Machine-learning estimates, not calculations

Q: What does surrogate r²SCAN+rVV10 give for Pm-3m SrHg(100) on Fm-3m Pt(110)?
A: The work of interfacial separation is 3.8 J m⁻².

Task: estimate the surrogate r²SCAN+rVV10 result for MoP(10-10) (P-6m2) deposited on MoSi$_{2}$(110) (I4/mmm).
Answer: work of interfacial separation 2.3 J m⁻²

Task: estimate the surrogate r²SCAN+rVV10 result for Mo$_{2}$N(001) (I4$_{1}$/amd) deposited on RuO$_{2}$(100) (P4$_{2}$/mnm).
Answer: work of interfacial separation 3.6 J m⁻²

Task: estimate the surrogate r²SCAN+rVV10 result for Ta(110) (Im-3m) deposited on ZnGa$_{2}$O$_{4}$(100) (Fd-3m) (remark: this method failed a lab check: work of separation).
Answer: work of interfacial separation 3.7 J m⁻²

Q: What does surrogate r²SCAN+rVV10 give for Ti$_{3}$Ge(101) (I-4) deposited on FeP$_{2}$(001) (Pnnm) (remark: this method failed a lab check: work of separation)?
A: The work of interfacial separation is 4.4 J m⁻².

Task: estimate the surrogate r²SCAN+rVV10 result for Ag(111) (Fm-3m) deposited on Ni$_{3}$Se$_{2}$(10-11) (R32).
Answer: work of interfacial separation 1.2 J m⁻²

Task: estimate the surrogate r²SCAN+rVV10 result for P63/mmc Ta2GaC(0001) on R-3m RbLuSe2(0001) (remark: this method failed a lab check: work of separation).
Answer: work of interfacial separation 0.5 J m⁻²

Task: estimate the surrogate r²SCAN+rVV10 result for Co$_{2}$FeAl(110) (Fm-3m) deposited on MgAu(111) (Pm-3m).
Answer: work of interfacial separation 2.6 J m⁻²